Surrogate-model predictions

According to surrogate r²SCAN+rVV10, the ZrS(001) [P4/nmm]/SrPd<sub>2</sub>(100) [Fd-3m] interface has an interface separation energy of 1.4 J/m^2.
At the surrogate r²SCAN+rVV10 level, the Fe<sub>3</sub>Si(100) [Fm-3m]/Li<sub>2</sub>Te(111) [Fm-3m] interface (remark: this method failed a lab check: work of separation) shows an interface separation energy of 0.9 J/m^2.